Neural-network predictions for possibly hypothetical materials (not calculations)

formula	space group	system	theory	remark	transition level above valence band (+1/0) [eV]
ordered Hg0.25Zn0.75S	No. 215	point defect S_i	ML-r2SCAN+rVV10 with HSE06 band edges	further charges may be stable	0.62
InRhS3	I41/amd	S vacancy	ML-hybrid DFT (HSE06)	further charges may be stable	0.87
K2Te	No. 225	point defect Rh_Te	ML-hybrid DFT (HSE06)	further charges may be stable	0.86
BiAs2PO6	No. 2	point defect V_O	ML-hybrid DFT (HSE06)	further charges may be stable	1.85
BaSi2Te5	No. 227	point defect Ca_Si	ML-hybrid DFT (HSE06)	further charges may be stable	0.31
ordered Sr3Sb1.5As0.5	No. 14	point defect As_Sr	ML-hybrid DFT (HSE06)	further charges may be stable	0.66
RaSb2O6	No. 63	point defect V_O	ML-hybrid DFT (HSE06)	further charges may be stable	2.47
CaCuF4	Pnc2	F vacancy	ML-hybrid DFT (HSE06)	further charges may be stable	2.99
HfOTe	No. 198	point defect Te_O	ML-r2SCAN with HSE06 band edges	further charges may be stable	0.37
Sr4Hf3TiO12	P1	Ti on Hf's site	ML-hybrid DFT (HSE06)	further charges may be stable	0.63
CsNaSiS3	No. 2	point defect V_Na	ML-hybrid DFT (HSE06)	further charges may be stable	0.47
Sr5Mg2Se2S5	No. 8	point defect Se_i	ML-r2SCAN with HSE06 band edges	further charges may be stable	0.56
CdBe2S3	No. 9	point defect Be_Cd	ML-r2SCAN with HSE06 band edges	further charges may be stable	0.05
Na8As2Te	No. 71	point defect Se_As	ML-hybrid DFT (HSE06)	further charges may be stable	1.31
RuTe2	No. 205	point defect F_Te	ML-hybrid DFT (HSE06)	further charges may be stable	0.70
Rb4AgAuBi2	C2/m	Bi vacancy	ML-DD-RSH-CAM	further charges may be stable	1.51
Ge7Si9	Pm	P on Ge's site	ML-hybrid DFT (HSE06)	further charges may be stable	0.96
CuGa2AsS2	No. 119	point defect Gd_Cu	ML-hybrid DFT (HSE06)	further charges may be stable; 4f levels left out	1.10
Cr2RuSe4	No. 2	point defect Ru_i	ML-r2SCAN+rVV10 with HSE06 band edges	further charges may be stable	0.58
Bi2(SeO3)3	No. 14	point defect Br_O	ML-r2SCAN with HSE06 band edges	further charges may be stable	2.45
BaSiF6	No. 148	point defect B_Si	ML-hybrid DFT (HSE06)	further charges may be stable	1.20
TaRuSb	No. 216	point defect Se_Sb	ML-hybrid DFT (HSE06)	further charges may be stable	1.26
SrZn2(SbO4)2	No. 14	point defect Sr_Zn	ML-DD-RSH-CAM	further charges may be stable	2.05
Nb3Ga2Se5	No. 217	point defect V_Se	ML-r2SCAN with HSE06 band edges	further charges may be stable	0.44
zinc-blende MgTe	-	point defect Te_i	ML-hybrid DFT (HSE06)	further charges may be stable	0.64
ordered K0.5Li0.5CuTe	No. 12	point defect Zn_Te	ML-r2SCAN with HSE06 band edges	further charges may be stable	0.36
ScSiSe3	No. 148	point defect Br_Se	ML-hybrid DFT (HSE06)	further charges may be stable	1.95
Mg2InSbN4	No. 31	point defect V_N	ML-hybrid DFT (HSE06)	further charges may be stable	2.25
AlIn2GaSb4	Pna21	Si on In's site	ML-DD-RSH-CAM	further charges may be stable	0.97
ordered Ba0.8Sr0.2O	No. 87	point defect La_Sr	ML-r2SCAN with HSE06 band edges	further charges may be stable	3.49
RbSbH2Cl8	No. 2	point defect V_Cl	ML-DD-RSH-CAM	further charges may be stable	3.66
ordered CdTe0.25S0.75	No. 25	point defect Br_S	ML-hybrid DFT (HSE06)	further charges may be stable	1.38